Calculated results with some random noise added

crystal, system, functional, barrier to migration in the [0 1 0] direction [eV]
θ-Al2O3, "Si interstitial migration, neutral", approximate HSE06, 0